# ML estimates for possibly hypothetical materials

Q: What does ML-r²SCAN with HSE06 band edges give for the Hf2Si/6H-SiC(000-1) contact (remark: this method failed a lab check)?
A: The n-SBH is 0.81 eV.

Task: estimate the ML-r²SCAN+rVV10 result for HgOsO4 (space group P-3, no. 147).
Answer: G-modulus 11.6 GPa

Task: estimate the ML-DFT (r2SCAN) result for BaMg3Ag2(010) (space group Cmcm, no. 63).
Answer: surface energy σ 0.65 J/m^2

Task: estimate the ML-r²SCAN, quasi-harmonic to first order result for Sr3BC2 (space group Cmcm, no. 63).
Answer: direction-averaged linear expansion coefficient αL(300 K) computed with the r2SCAN functional 14.1 ppm/K